ML estimates for known or invented materials (not calculations).

[ML-r2SCAN+rVV10] amorphous Si63Ga17Al11Sn9 oxide (remark: a learned potential made the glass): gravimetric density = 3.00 g/cm^3
[ML-r2SCAN] rhombohedral LiO₆SbSr₃ in R-3c, rhombohedral, (01-12)-oriented surface, from the bulk band edges: IP = 3.77 eV
[ML-r2SCAN] tetragonal MgRu₅Ti₄ in P4/mmm, tetragonal: Drude plasma energy ħΩ_p = 4.81 eV
[ML-r2SCAN+U] triclinic Fe₇Ge₅Se₁₈ in P1, triclinic (remark: without LO-TO splitting): highest optical phonon frequency at Γ = 296 cm⁻¹